CdFeSnF6 (space group C2, #5) | ML-r2SCAN+U | average electron effective mass: 0.7 m_0
Ni9Be2Ge4 (space group I-42m, #121) | ML-DFT (r2SCAN) | bulk modulus: 189 GPa